Machine-learning estimates, not calculations

1. cubic LaPt₂(110) on a tetragonal CuBSe₂(101) substrate: ML-r2SCAN+rVV10 (remark: this method failed a lab check: work of separation) work of interfacial separation 1.9 J/m²
2. hexagonal LiPd(0001) on a monoclinic Cu₆Sn₅(100) substrate: ML-r2SCAN+rVV10 work of interfacial separation 2.3 J/m²
3. orthorhombic Fe₃Al₂Si₄(021) on a tetragonal VNi₃(101) substrate: ML-r2SCAN+rVV10 work of interfacial separation 4.8 J/m²
4. orthorhombic germanium monosulfide (001) on a cubic indium phosphide (110) substrate: ML-r2SCAN+rVV10 work of interfacial separation 0.4 J/m²
5. Sc-ended scandium diboride (0001) (aluminium diboride type)–zinc(0001) interface: ML-r2SCAN+rVV10 (remark: this method has passed no lab check, and failed one on pairs that react) work of separation (WoS) 2.4 J/m²
6. CsCl-type YAg(110) on an orthorhombic K₂PtS₂(011) substrate: ML-r2SCAN+rVV10 (remark: this method failed a lab check: work of separation) work of interfacial separation 0.9 J/m²
7. face-centered cubic thorium(100) on a hexagonal niobium disilicide (0001) substrate: ML-r2SCAN+rVV10 work of interfacial separation 3 J/m²
8. CuAu-I-type platinum manganese (110) on a monoclinic Ga₄GeO₈(001) substrate: ML-r2SCAN+rVV10 (remark: this method failed a lab check: work of separation) work of interfacial separation 1.8 J/m²
9. trigonal tantalum hemicarbide (011̄1) on a cubic ScPt₃(100) substrate: ML-r2SCAN+rVV10 work of interfacial separation 4.8 J/m²
10. CrB-type nickel monoboride (010) on a hexagonal molybdenum ditelluride (0001) substrate: ML-r2SCAN+rVV10 (remark: this method failed a lab check: work of separation) work of interfacial separation 1 J/m²
11. cubic germanium(110) on a tetragonal Ba₂ZrO₄(001) substrate: ML-r2SCAN+rVV10 work of interfacial separation 0.6 J/m²
12. Pm-3m NiAl(111) on Fm-3m RbBr(100): ML-r2SCAN+rVV10 (remark: this method failed a lab check: work of separation) work of interfacial separation 0.5 J/m²
13. P4132 Nb3Al2C(100) on Fm-3m Tl2PtCl6(100): ML-r2SCAN+rVV10 (remark: this method failed a lab check: work of separation) work of interfacial separation 1.4 J/m²
14. P-3m1 Ni2In3(01-11) on Fm-3m TaC(100): ML-r2SCAN+rVV10 work of interfacial separation 2.2 J/m²
15. cubic germanium telluride (111) on an orthorhombic Ag₂BaSnSe₄(010) substrate: ML-r2SCAN+rVV10 work of interfacial separation 0.5 J/m²
16. C2/m CuAl(10-1) on P63/mmc Ti2GaN(0001): ML-r2SCAN+rVV10 work of interfacial separation 3.9 J/m²
17. hexagonal AuSn(0001) on a trigonal hafnium disulfide (0001) substrate: ML-r2SCAN+rVV10 (remark: this method failed a lab check: work of separation) work of interfacial separation 0.5 J/m²
18. tetragonal Ba₃TiS₅(001) on a cubic cadmium selenide (100) substrate: ML-r2SCAN+rVV10 work of interfacial separation 1 J/m²
19. TiN(001) on CaCO3(10−14) (calcite structure): ML-r2SCAN+rVV10 (remark: this method failed a lab check: a work of adhesion's change between two substrates) work of separation (WoS) 0.8 J/m²
20. P4/mmm FePt(001) on Pnma SrTa2O6(100): ML-r2SCAN+rVV10 (remark: this method failed a lab check: work of separation) work of interfacial separation 1.4 J/m²
21. CuPd(110) on MgTiO3(0001) (ilmenite structure): ML-r2SCAN+rVV10 (remark: this method failed a lab check: a work of adhesion's change between two substrates) work of separation (WoS) 1 J/m²
22. orthorhombic PdP₂O₆(010) on a P-AuBr(001) substrate: ML-r2SCAN+rVV10 work of interfacial separation 0.2 J/m²
23. rutile-type iridium oxide (110) on a hexagonal beryllium oxide (112̄0) substrate: ML-r2SCAN+rVV10 (remark: this method failed a lab check: work of separation) work of interfacial separation 0.9 J/m²
24. tetragonal yttrium tetraboride (001) on a half-Heusler NdPdBi(110) substrate: ML-r2SCAN+rVV10 (remark: this method failed a lab check: work of separation) work of interfacial separation 2.3 J/m²